Estimated by a model fitted to DFT

formula & symmetry & case & functional & remark & result \\
\hline
cubic C & Fd-3m & scandium interstitial migration, diamond-cubic, singly positive & ML-r²SCAN & - & migration barrier 2.55 eV \\
hexagonal GaN & - & vacancy–gallium defect pair (V(N)–Ga(i)) & ML-predicted HSE & - & binding energy (positive if they attract) (v_N(-1) + Ga_i(+1) + e⁻ → v_N–Ga_i(-1)) 3.41 eV \\
cubic BN & F-43m & carbon–germanium defect pair (C(N)–Ge(B)) & ML-predicted HSE & - & binding energy (positive if they attract) (C_N(0) + Ge_B(+1) → C_N–Ge_B(+1)) 0.59 eV \\
α-Al2O3 & R-3c & beryllium–manganese defect pair (Be(Al)–Mn(Al)) & estimated HSE & - & binding energy (positive if they attract) (Be_Al(+1) + Mn_Al(+1) → Be_Al–Mn_Al(+2)) 0.6 eV \\
cubic CoSi2 & Fm-3m & migration of the Y(Co)–V(Co) pair, fluorite-type & surrogate r²SCAN & - & migration barrier 2.84 eV \\
monoclinic ordered Hf0.5Zr0.5O2 & Pc & copper–zinc defect pair (Cu(Hf)–Zn(Zr)), long-range-ordered alloy & surrogate HSE & - & binding energy (positive if they attract) (Cu_Hf(-3) + Zn_Zr(-2) → Cu_Hf–Zn_Zr(-5)) -0.49 eV \\
zinc-blende GaAs & F-43m & titanium–zinc defect pair (Ti(Ga)–Zn(Ga)) & surrogate HSE & - & binding energy (positive if they attract) (Ti_Ga(+1) + Zn_Ga(-1) → Ti_Ga–Zn_Ga(0)) 0.33 eV \\
cubic Y2O3 & Ia-3 & sodium–zinc defect pair (Na(Y)–Zn(Y)) & ML-HSE & - & binding energy (positive if they attract) (Na_Y(-2) + Zn_Y(-1) → Na_Y–Zn_Y(-3)) -0.31 eV \\
A-La2O3 & - & hydrogen–lanthanum defect pair (H(i)–La(i)) & ML-estimated HSE & shallow levels aren't counted & transition level above valence band (0/-1) 5.03 eV \\
alpha-quartz SiO2 & P3221 & carbon–potassium defect pair (C(i)–K(i)) & ML-estimated HSE & shallow levels aren't counted & transition level above valence band (0/-1) 4.43 eV \\
AlN & P63mc & As migration by the interstitial mechanism, wurtzite, charge +3 & surrogate r²SCAN & - & migration barrier 1.7 eV \\
SiC & F-43m & Li migration by the vacancy mechanism, 3C, on Si's site, paired with a vacancy of Si, charge +1 & ML-r²SCAN & - & migration barrier 4.7 eV \\